ML estimates for known or invented materials (not simulated directly)

Formula  Symmetry  System  Method  Result
trigonal In2Mg2Se4S  P-3m1, No. 164  -  ML-r²SCAN+rVV10 shifted to the HSE06 gap  long-wavelength birefringence 0.084
tetragonal CeLiCl5  I41/a, No. 88  -  ML-r²SCAN  estimated min. direct gap 1.55 eV
AgIn3Te4  P-4m2  -  ML-r²SCAN+rVV10 shifted to the HSE06 gap  absorption coefficient at 589 nm from direct transitions 13.1 per μm
monoclinic TaV2KO8  C2/m, No. 12  -  ML-r²SCAN with spin–orbit coupling  spin-splitting energy ΔE (CB) 0.0 meV
rhombohedral TiBi3P6O24  R3, No. 146  -  ML-r²SCAN shifted to the HSE06 gap  absorption coefficient at 589 nm from direct transitions 2.9 per μm
Sr2SbI  R-3m  -  ML-r²SCAN with spin–orbit coupling  k-linear spin-splitting coefficient of the valence band 0.0000 eV Å
SiV2RhAs  P4/nmm  -  ML-r²SCAN  net spin moment 0.000 μB per atom
EuFe4Cd  F-43m  -  ML-r²SCAN  solar absorptance αs (opaque) 40.6 %
monoclinic Zr13Si7P6  C2/m, No. 12  -  ML-r²SCAN  mean imaginary part of the interband dielectric function from 800 to 2500 nm 31.9
tetragonal Ga3Mn  P42/mnm, No. 136  -  ML-r²SCAN  electron effective mass along [001] 0.75 m₀
TeSe3O9  Cc  -  ML-r²SCAN  maximum effective transverse piezoelectric coefficient e31,f 0.50 C/m2
tetragonal Au6Ta  I4/mmm, No. 139  -  ML-r²SCAN  λ_dip (reflectance) 458 nm
trigonal ZnAgYH6  P-31c, No. 163  -  ML-r²SCAN with spin–orbit coupling  k-linear spin-splitting coefficient of the valence band 0.0000 eV Å
tetragonal Ga2LaGe2  I4/mmm, No. 139  -  ML-r²SCAN  shear wave velocity 1.74 km s⁻¹
orthorhombic ScBiCaB2O7  Cmm2, No. 35  -  ML-r²SCAN shifted to the HSE06 gap  η_max of an ideal 0.5 μm thick solar cell (direct transitions only) 0.0 %
orthorhombic CuNi2Ge3  Pnma, No. 62  -  ML-r²SCAN  density 7.97 g/cm^3
monoclinic Pd4Cu2InZn2  C2, No. 5  -  ML-r²SCAN  spin polarisation of the current 24 %
monoclinic BiN3O9  C2/m, No. 12  -  ML-r²SCAN+rVV10 shifted to the HSE06 gap  refractive index in the long-wavelength limit 1.81
orthorhombic MnLuAsO  Pmn21, No. 31  -  ML-r²SCAN  atomic volume 17.7 A^3/atom
tetragonal Au2ZnO4  I41/a, No. 88  -  ML-r²SCAN  electron DOS mass mde 5.1 m₀
CePuO5  C2/c  -  ML-r²SCAN  net spin moment 0.250 μB per atom
trigonal PtS2 (platinum disulphide)  P-3m1, No. 164  neutral vacancy on the S sublattice, at the S-rich extreme  ML-r²SCAN+rVV10  defect formation energy without geometry optimisation 2.44 eV
stannite SnCdAg2S4  -  calculated at 300 K  ML-r²SCAN  heat-capacity-weighted phonon–phonon linewidth in per cent of frequency 5.69
trigonal LaSiSbOsO8  P312, No. 149  -  ML-PBEsol+U  maximum effective transverse piezoelectric coefficient e31,f 0.58 C/m2